Estimated by a model fitted to DFT

* Al2O3 (C2/m), F migration by the interstitial mechanism, θ-phase, charge +1: ML-DFT (r2SCAN) migration barrier 1.31 eV
* 3C-silicon carbide (F4̄3m), Zr hopping between interstitial positions, q=+1: ML-predicted hybrid DFT (HSE06) migration barrier 1.9 eV